Provenance: each value below was estimated by a machine-learned model emulating the named method, and none was calculated or measured. Some random noise has been added.

Note that the ML-predicted r²SCAN+rVV10 impurity-modified work of separation for an overlayer of Ba(110) on N-terminated Ti3AlN(001) (antiperovskite type) with carbon at a dose of 7.4e14 cm^-2 at the buried interface (remark: this method has passed no lab check, and failed one on pairs that react) is about 2.02 J/m².
Q: What is the ML-predicted r²SCAN+rVV10 separation energy per unit area (after relaxation, impurity kept on the side that minimizes the energy) for a film of In(101) on Ti5Si3(10-10) (Mn5Si3 type) with carbon at 0.91 monolayer coverage at the interface (remark: this method has passed no lab check, and failed one on pairs that react)? A: 0.5 J/m².
For the work of separation (relaxed, with the impurity staying on whichever surface gives the lower energy) of Tl(0001) in contact with PtSi(011) (MnP type) across an interface containing 5.1 boron atoms per square nanometre (remark: this method has passed no lab check, and failed one on pairs that react), ML-predicted r²SCAN+rVV10 yields 1.0 J/m².
For a system consisting of Au(001)/Al-terminated Nb2AlC(0001) (211 MAX type) with chlorine at a coverage of 0.42 ML between film and substrate (remark: this method has passed no lab check, and failed one on pairs that react), the ML-predicted r²SCAN+rVV10 interfacial work of separation (both surfaces relaxed, impurity retained by the one that binds it more strongly) is about 1.66 J/m².
Our ML-predicted r2SCAN estimate of the interfacial work of separation (both surfaces relaxed, impurity retained by the one that binds it more strongly) for MoSi-terminated Mo3Si(001) (A15 type) covered first with 0.90 ML of hydrogen and then with Sn(100) (remark: not checked against measurements) is 0.3 J/m².
Evaluating the relaxed interfacial work of separation for K(110) bonded to LaAlO3(11-20) (rhombohedral perovskite type) with 4.9 atoms of magnesium per square nanometre in between (remark: this method failed a lab check: a work of adhesion's change between two substrates) with ML-predicted r²SCAN+rVV10 gives 0.4 J/m².
Q: What is the ML-predicted r2SCAN work of separation (relaxed separated slabs minus the joined interface, per unit area, with the impurity on its preferred side) for the interface between Mg(0001) and TiB(210) (FeB type) containing oxygen at 3.8 atoms per nm² (remark: not checked against measurements)? A: 1.4 J/m².
The ML-predicted r2SCAN result for the relaxed separation work (lower of the values for leaving the impurity on the film or on the substrate) of an overlayer of Cu(111) on Al2O3(0001) (corundum structure) with 2/3 ML of chlorine at the buried interface (remark: not checked against measurements) is 0.3 J/m².
Applied to Sb(0001) on LaGaO3(120) (orthorhombic perovskite type) with chlorine at a dose of 6.1e14 cm^-2 trapped beneath the film (remark: not checked against measurements), ML-predicted r2SCAN gives the relaxed work of separation (cost per unit area of detaching the film, with the impurity on the more favourable face) as about 0.51 J/m².
Estimated interfacial work of separation (both surfaces relaxed, impurity retained by the one that binds it more strongly) for a film of Ba(110) on VC(110) (rock salt type) with 1.3e15 atoms/cm² of phosphorus at the interface (remark: not checked against measurements) (ML-predicted r2SCAN): about 0.8 J/m².
Note on TiN(001) in contact with LaAlO3(11-20) (rhombohedral perovskite type) across an interface containing oxygen at 4.9 atoms per nm² (remark: this method failed a lab check: a work of adhesion's change between two substrates): relaxed film-substrate work of separation with ML-predicted r²SCAN+rVV10 is 2.5 J/m².
The ML-predicted r²SCAN+rVV10 number for the relaxed work of separation (cost per unit area of detaching the film, with the impurity on the more favourable face) of the Ni(001)/O-terminated PtCoO2(0001) (delafossite type) stack with 1/2 ML of magnesium between the layers (remark: this method has passed no lab check, and failed one on pairs that react) is about 4.4 J/m².
According to ML-predicted r2SCAN, the work of separation after relaxation for the Ru(0001)-on-PdCoO2(01-12) (delafossite type) interface carrying carbon at an areal density of 13.1 nm^-2 (remark: not checked against measurements) equals 1.5 J/m².
